P-3m1 ZrS2(0001) on P42/nmc ZrO2(001)
functional: ML-r2SCAN+rVV10
remark: this method failed a lab check
work of separation: 0.36 J/m2

(010)-oriented AuIn3NaSn surface in Cmcm
functional: ML-r2SCAN
specific surface energy: 0.42 J/m2

BaBi2O6 in P-31m, V_O defect
functional: ML-DD-RSH-CAM
remark: further charges may be stable
(0/-) level relative to the valence band maximum: 3.69 eV

CeNi2Al5 in Immm
functional: ML-r2SCAN
plasma frequency: 3.96 eV

CoLu3O6 in R-3, N_O defect
functional: ML-r2SCAN with HSE06 band edges
remark: further charges may be stable
(0/-) level relative to the valence band maximum: 2.21 eV

CaS3Ti in C2
functional: ML-r2SCAN
K0: 46.7 GPa

N-terminated diamond(001)/NbAl3 interface
functional: ML-r2SCAN
interface energy per unit area: 2.34 J/m2

CrGa3Ge2Y3 in P-62m
functional: ML-r2SCAN
formation energy from the elements: -0.70 eV atom⁻¹

(133)-oriented O3Tb2 surface in Fddd
functional: an ML model of the study of adsorption in HSE06 (starting from r2SCAN's structures)
hybrid-DFT (HSE06) adsorption energy for *Cl: -0.08 eV

a-Al2O3–SiO2 (37 mol% Al2O3, 63 mol% SiO2)
functional: ML-r2SCAN with HSE06's shift
remark: a learned potential made the glass; this method failed a lab check
estimated Tauc optical gap: 6.20 eV

C10H6N2S3 in P21
functional: ML-r2SCAN+rVV10
estimated E_gap: 1.94 eV

cubic LaSe(100)/orthorhombic SrSi6N8(100) junction
functional: ML-r2SCAN+rVV10
remark: this method failed a lab check
work of separation: 1.77 J/m2

N2STh2 in P63/mmc
functional: ML-r2SCAN
mean κ_lat at 300 K with no phonon–isotope scattering (r2SCAN phonon BTE): 16.9 W m⁻¹ K⁻¹

Ga4GeS4 in I-4
functional: ML-r2SCAN+rVV10
average electron effective mass: 0.28 m_e

(001)-oriented Cs2La2OS3 surface in Cmcm
functional: ML-r2SCAN
specific surface energy: 0.27 J/m2

amorphous Al52Si46La2 oxide
functional: ML-HSE06
remark: a learned potential made the glass
estimated band gap (tail states included): 5.62 eV

Ir(001) bonded to CaF2(111)
functional: ML-r2SCAN+rVV10
remark: this method failed a lab check
work of separation: 0.55 J/m2

(110)-oriented Ag3InZn surface in P213
functional: ML-r2SCAN
electron work function: 4.31 eV

4H-SiC(0001)/WIr3 interface
functional: ML-r2SCAN
interface energy per unit area: 0.96 J/m2

pirquitasite (Ag2S4SnZn) in I-4, Al_Sn defect, defect formation energy minimized over growth conditions
functional: ML-r2SCAN with HSE06 band edges
remark: further charges may be stable
formation energy for EF in the middle of the band gap: 0.35 eV

(010)-oriented BaNdS6Sn2 surface in Pmc21, from the bulk band edges
functional: ML-HSE06
remark: 4f levels left out
valence band maximum below the vacuum level: 5.63 eV

I3NdSc in C2/m
functional: ML-r2SCAN+rVV10
mean κ_lat at 300 K with no phonon–isotope scattering (r2SCAN phonon BTE): 1.89 W m⁻¹ K⁻¹

Mn solute in Ag at 500 K
functional: ML-r2SCAN
free energy of grain boundary segregation: -0.01 eV

SrNi2F6 in C2/m
functional: ML-r2SCAN+U
remark: without LO-TO splitting
highest Γ-point phonon frequency: 472 cm⁻¹